Estimated by a model fitted to DFT

compound & symmetry & case & theory & remark & result \\
\hline
HfSiO4 & I41/amd & Ge on Hf's site next to interstitial Cu & surrogate hybrid DFT (HSE06) & shallow levels aren't counted & ε(2+/3+) − Ev 0.49 eV \\
2H-WSe2 & - & (Cu_{i}–La_{W}) defect complex & estimated hybrid DFT (HSE06) & shallow levels aren't counted & ε(-/0) − Ev 0.65 eV \\